Estimated by a model fitted to DFT

At the estimated r2SCAN level, Y migration by the vacancy mechanism in SiC (P63mc) (4H, on Si's site, paired with a vacancy of Si, charge +3) shows a hopping barrier for long-range diffusion of 4.95 eV.